1. orthorhombic Sc2CdGeN4 in Pmn2_1: ML-r2SCAN shifted to the HSE06 gap long-wavelength limit of the optical refractive index n∞ 2.4
2. monoclinic strontium tin chromium oxide (Sr2SnCrO6) in P2_1/c: ML-r2SCAN+U shifted to the HSE06 gap long-wavelength limit of the optical refractive index n∞ 2.1
3. tetragonal lithium cadmium gallium selenide (LiCd2GaSe4) in I-4: ML-r2SCAN+rVV10 shifted to the HSE06 gap long-wavelength limit of the optical refractive index n∞ 2.4
4. monoclinic C6H11Cl3O2 in P2_1: ML-r2SCAN+rVV10 shifted to the HSE06 gap long-wavelength limit of the optical refractive index n∞ 1.60
5. tetragonal beryllium hafnium fluoride (Be2HfF8) in I4_1/acd: ML-r2SCAN shifted to the HSE06 gap long-wavelength limit of the optical refractive index n∞ 1.42
6. Ba7Hf4Ag2F32 in Pccm: ML-r2SCAN shifted to the HSE06 gap long-wavelength limit of the optical refractive index n∞ 1.56
7. CdBeI4 in I-4: ML-r2SCAN+U+rVV10 shifted to the HSE06 gap long-wavelength limit of the optical refractive index n∞ 2.0
8. triclinic Mo4H14N16Cl2 in P-1: ML-r2SCAN+rVV10 shifted to the HSE06 gap long-wavelength limit of the optical refractive index n∞ 2.1
9. monoclinic NaTlHPO3 in C2: ML-r2SCAN+rVV10 shifted to the HSE06 gap long-wavelength limit of the optical refractive index n∞ 1.8
10. orthorhombic C3I7NO7Zn in P2_12_12_1: ML-r2SCAN+rVV10 shifted to the HSE06 gap long-wavelength limit of the optical refractive index n∞ 2.1
11. Li3Na2I5 in C2/m: ML-r2SCAN+rVV10 shifted to the HSE06 gap long-wavelength limit of the optical refractive index n∞ 1.9
12. monoclinic Sb(NO3)3 in P2_1/c: ML-r2SCAN+rVV10 shifted to the HSE06 gap long-wavelength limit of the optical refractive index n∞ 1.8
13. monoclinic Sr2Ag2RaO2Se2 in C2/m: ML-r2SCAN shifted to the HSE06 gap long-wavelength limit of the optical refractive index n∞ 2.3
14. orthorhombic NbSe2O6 in Pnc2: ML-r2SCAN+U shifted to the HSE06 gap long-wavelength limit of the optical refractive index n∞ 2.2
15. monoclinic magnesium manganese selenide (Mg4MnSe5) in Cm: ML-r2SCAN+rVV10 shifted to the HSE06 gap long-wavelength limit of the optical refractive index n∞ 2.1
16. tetragonal K2Rb5ZnAgF10 in I4mm: ML-r2SCAN shifted to the HSE06 gap long-wavelength limit of the optical refractive index n∞ 1.45